Surrogate-model predictions

crystal; functional; remark; work of separation [J/m²]
ThNi₂(0001) on top of Al(100); ML-predicted r²SCAN+rVV10; -; 4.3
P63/mmc Ru(10-10) on Fm-3m HfN(100); ML-predicted r²SCAN+rVV10; -; 3.9
Pm-3m HoTl(111) on P4/nmm TaMoN(001); ML-predicted r²SCAN+rVV10; -; 1.8
TaB₂(0001) on top of Ni₃N(0001); ML-predicted r²SCAN+rVV10; -; 5.7
HfSiO₄(100) on top of BaZnO₂(10-10); ML-predicted r²SCAN+rVV10; -; 1.8
YGa₂(10-11) on top of PdGe(111); ML-predicted r²SCAN+rVV10; -; 2.3
Pm-3m ScRh3(111) on P63/mmc Hf(10-11); ML-predicted r²SCAN+rVV10; -; 4.8
hexagonal NbN(10-10) on top of FeRh(110); ML-predicted r²SCAN+rVV10; -; 3.2
Cmcm Hf3AlN(001) on F-43m SiC(110); ML-predicted r²SCAN+rVV10; this method failed a lab check: work of separation; 3.5
tetragonal MoO₂(100) on top of Co₂FeAl(110); ML-predicted r²SCAN+rVV10; -; 1.7
La(111) bonded to scheelite-type HfGeO₄(112); ML-predicted r²SCAN+rVV10; this method failed a lab check: a work of adhesion's change between two substrates; 2.8
NiTe₂(0001) on top of Zr₅Ge₃(10-10); ML-predicted r²SCAN+rVV10; -; 2.4
Al(111) on top of ZrAl₃(001); ML-predicted r²SCAN+rVV10; -; 2.2
Cu₂ZnSnS₄(001) on top of MgO(100); ML-predicted r²SCAN+rVV10; -; 0.6
Cu₃Au(111) bonded to B-terminated CuAl2-type Mo₂B(001); ML-predicted r²SCAN+rVV10; this method has passed no lab check, and failed one on pairs that react; 3.2
Cu₃Al(001) on top of trigonal SiO₂(10-10); ML-predicted r²SCAN+rVV10; this method failed a lab check: work of separation; 2.4
NiGe(011) on top of Ir₂Si(001); ML-predicted r²SCAN+rVV10; -; 2.9
Mo₅Si₃(110) on top of FeSe₂(010); ML-predicted r²SCAN+rVV10; this method failed a lab check: work of separation; 2.3